# Surrogate-model predictions for materials that may not exist (not simulated directly)

Crystal  Symmetry  Case  Theory  Remark  Result
Cs2PoO3  P321  -  ML-DD-RSH-CAM  -  predicted energy band gap 6.3 eV
P-31m Ta2N(11-2-1) on Ia-3 Y2O3(100)  -  -  ML-r2SCAN+rVV10  this method failed a lab check  ideal work of separation (W_sep) 1.8 J/m²
RhTe2/ML PdS2 contact  -  -  ML-r2SCAN+rVV10  -  unrelaxed separation energy per unit area 0.3 J/m²
O2 Pd3 Zr3  P4/mmm, tetragonal  (0 0 1) surface  ML-DFT (r2SCAN)  -  surface energy γ 1.0 J/m²
AlxGa1−xAs (x = 0.3125)/InxGa1−xP (x = 0.5625) interface, (001) orientation, at the in-plane lattice constant of GaAs0.5625P0.4375  -  -  ML-HSE06 + spin-orbit coupling  this method failed a lab check  valence band offset E_v(first layer) − E_v(second layer) 0.3 eV
AgNbO3/CaxPb1−xZrO3 (x = 0.5) interface, (001) orientation, at the in-plane lattice constant of KTaO3  -  -  an ML model of a dielectric-dependent hybrid + spin-orbit coupling  this method failed a lab check  valence band offset E_v(first layer) − E_v(second layer) -0.3 eV
Cu2 F6 Ge1  C2/c, monoclinic  -  ML-DFT (r2SCAN)  -  effective mass of electrons 0.8 m0
crystalline Sb3Al on amorphous Al2O3  -  -  ML-DFT (r2SCAN)  a learned potential made the glass  unrelaxed interfacial separation energy per unit area 1.1 J/m²
LaVCo2Sb2  Pmn21  -  ML-DFT (r2SCAN)  -  hole effective mass 2.0 m0
V5Si3 on 6H-SiC(0001)  -  -  ML-DFT (r2SCAN)  -  interface energy E_int 2.7 J/m²
α-ZrPt  -  (1 1 0) surface  ML-r2SCAN+rVV10  -  E_vac − E_F 4.2 eV
Cl2 Cu2 Na2 O7 P2  C2/c, monoclinic  -  ML-hybrid DFT (HSE06)  -  high-frequency dielectric constant 2.7
Ga7 O32 Ti2 V7  P1, triclinic  -  ML-DFT (r2SCAN)  -  effective mass of electrons 12 m0
monolayer MoSe2 on PtTe  -  -  ML-r2SCAN+rVV10 with HSE06 band edges  this method failed a lab check  electron injection barrier 1.0 eV
Bi2 Cs2 Na1 Zr3  R3m, rhombohedral  -  ML-r2SCAN+rVV10  -  K_0 22 GPa
Al1 Te2 Y1  R-3m, rhombohedral  -  ML-DFT (r2SCAN)  -  K_0 45 GPa
YIn3 on GaAs(100)  -  -  ML-r2SCAN with HSE06 band edges  this method failed a lab check  electron injection barrier 0.3 eV
HfBeGe  P63/mmc  (0001) surface  ML-DFT (r2SCAN)  -  surface energy γ 2.2 J/m²
Gd4Al4O11  Pm  -  ML-DFT (r2SCAN)  without LO-TO splitting  maximum zone-center phonon frequency (no LO-TO splitting) 748 cm-1
VSn2 on AlGaN2(000-1)  -  -  ML-r2SCAN with HSE06 band edges  this method failed a lab check  electron injection barrier 2.5 eV
Cu4 Fe8 Sc3 Ta3  Pca21, orthorhombic  -  ML-DFT (r2SCAN)  -  formation energy from the elements 0.0 eV/atom
ZrIr2 on AlGaN2(0001)  -  -  ML-r2SCAN with HSE06 band edges  this method failed a lab check  electron injection barrier 1.6 eV
Ga1 O1 S1 Y3  P21/m, monoclinic  neutral Vac_O, O-rich conditions  ML-DFT (r2SCAN)  -  E_f 6.5 eV
Ag2 O4 Y1  P4/n, tetragonal  at 300 kelvin  ML-DFT (r2SCAN)  -  phonon thermal conductivity of the isotopically pure crystal 10 W/mK
Co5 Fe1 O13 Sr3  Pmn21, orthorhombic  -  ML-r2SCAN+U  -  predicted energy band gap 1.1 eV
Y2RhMoGe4  Amm2  -  ML-DFT (r2SCAN)  -  Drude plasma frequency 2.9 eV
amorphous Ge25Se44Te31  -  -  ML-r2SCAN+rVV10  a learned potential made the glass  formation energy -0.1 eV/atom
Cu1 Ge1 In1 S4  Imma, orthorhombic  Vac_Cu  ML-hybrid DFT (HSE06)  further charges may be stable  (0/−1) defect level above the top of the valence band 0.1 eV
Tl(0001) on top of LiTaO3(10−10)  -  -  ML-r2SCAN+rVV10 with HSE06 band edges  -  electron injection barrier 1.1 eV
N4 Sc3 Ti1  Pm-3m, cubic  -  ML-DFT (r2SCAN)  -  formation energy from the elements -2.1 eV/atom
Co2 Si2 Y1  I4/mmm, tetragonal  -  ML-DFT (r2SCAN)  -  intrinsic resistivity at 300 K 13 μΩ-cm
amorphous Si77Ga15Hf8 oxynitride with 19% N  -  -  ML-r2SCAN with HSE06's shift  a learned potential made the glass; this method failed a lab check  predicted Tauc band gap 5.1 eV